A fitted model's guesses for real and hypothetical materials (not simulated directly):

With ML-HSE06 + spin-orbit coupling, we obtain for Zn0.4375Cd0.5625Se/Si0.875Ge0.03125Sn0.09375 on Si0.375Ge0.625(001) (remark: this method failed a lab check) a VBO (Zn₀.₄₃₇₅Cd₀.₅₆₂₅Se − Si₀.₈₇₅Ge₀.₀₃₁₂₅Sn₀.₀₉₃₇₅) of -0.7 eV.
With ML-HSE06 + spin-orbit coupling, we obtain for a Ga₀.₃₇₅In₀.₆₂₅P/InP heterostructure, strained to GaAs (110) (remark: this method failed a lab check) a VBO (In₀.₆₂₅Ga₀.₃₇₅P − InP) of -0.2 eV.
With ML-HSE06 + spin-orbit coupling, we obtain for an Al₀.₈₇₅In₀.₁₂₅P/GaSb₀.₃₁₂₅P₀.₆₈₇₅ heterostructure, strained to GaAs (001) (remark: this method failed a lab check) a VBO (In₀.₁₂₅Al₀.₈₇₅P − GaP₀.₆₈₇₅Sb₀.₃₁₂₅) of -1.0 eV.
With ML-HSE06 + spin-orbit coupling, we obtain for GaSb/In0.5Al0.5As on In0.625Ga0.375As(001) (remark: this method failed a lab check) a VBO (GaSb − In₀.₅Al₀.₅As) of 1.1 eV.
With ML-HSE06 + spin-orbit coupling, we obtain for an Al₀.₃₁₂₅Ga₀.₆₈₇₅As₀.₅₆₂₅P₀.₄₃₇₅/Ge₀.₆₈₇₅Si₀.₃₁₂₅ heterostructure, strained to Ge (110) (remark: this method failed a lab check) a VBO (Al₀.₃₁₂₅Ga₀.₆₈₇₅As₀.₅₆₂₅P₀.₄₃₇₅ − Si₀.₃₁₂₅Ge₀.₆₈₇₅) of -0.7 eV.
Calculations on a Hg₀.₃₇₅Cd₀.₆₂₅Se₀.₆₂₅Te₀.₃₇₅/CdTe heterostructure, strained to CdTe (001) with ML-HSE06 + spin-orbit coupling (remark: this method failed a lab check) yield a VBO (Hg₀.₃₇₅Cd₀.₆₂₅Se₀.₆₂₅Te₀.₃₇₅ − CdTe) of 0.0 eV.
Calculations on an In₀.₃₁₂₅Al₀.₆₈₇₅As₀.₉₃₇₅P₀.₀₆₂₅/Ga₀.₈₇₅In₀.₁₂₅As heterostructure, strained to In₀.₁₈₇₅Al₀.₈₁₂₅As (110) with ML-HSE06 + spin-orbit coupling (remark: this method failed a lab check) yield a VBO (In₀.₃₁₂₅Al₀.₆₈₇₅As₀.₉₃₇₅P₀.₀₆₂₅ − In₀.₁₂₅Ga₀.₈₇₅As) of -0.4 eV.
With ML-HSE06 + spin-orbit coupling, we obtain for In0.3125Al0.6875As0.1875P0.8125/Al0.875Ga0.125As on GaAs(001) (remark: this method failed a lab check) a VBO (In₀.₃₁₂₅Al₀.₆₈₇₅As₀.₁₈₇₅P₀.₈₁₂₅ − Al₀.₈₇₅Ga₀.₁₂₅As) of -0.2 eV.
With ML-HSE06 + spin-orbit coupling, we obtain for a Cd₀.₆₂₅Hg₀.₃₇₅S/GaSb₀.₈₁₂₅As₀.₁₈₇₅ heterostructure, strained to InP (001) (remark: this method failed a lab check) a VBO (Hg₀.₃₇₅Cd₀.₆₂₅S − GaAs₀.₁₈₇₅Sb₀.₈₁₂₅) of -1.6 eV.
Calculations on an Al₀.₈₇₅In₀.₁₂₅As/Al₀.₈₁₂₅In₀.₁₈₇₅P heterostructure, strained to InP (001) with ML-HSE06 + spin-orbit coupling (remark: this method failed a lab check) yield a VBO (In₀.₁₂₅Al₀.₈₇₅As − In₀.₁₈₇₅Al₀.₈₁₂₅P) of 0.2 eV.
With ML-HSE06 + spin-orbit coupling, we obtain for a Ga₀.₈₇₅In₀.₁₂₅As/InP heterostructure, strained to InP (110) (remark: this method failed a lab check) a VBO (In₀.₁₂₅Ga₀.₈₇₅As − InP) of 0.5 eV.
With ML-HSE06 + spin-orbit coupling, we obtain for Si0.96875Sn0.03125/ZnS0.5Se0.3125Te0.1875 on Si(001) (remark: this method failed a lab check) a VBO (Si₀.₉₆₈₇₅Sn₀.₀₃₁₂₅ − ZnS₀.₅Se₀.₃₁₂₅Te₀.₁₈₇₅) of 0.5 eV.